ML estimates for real and hypothetical materials (not first-principles results):

Ag$_4$La$_3$Zn$_4$ in Immm by ML-r2SCAN => real part of the dielectric constant at a wavelength of 633 nm -11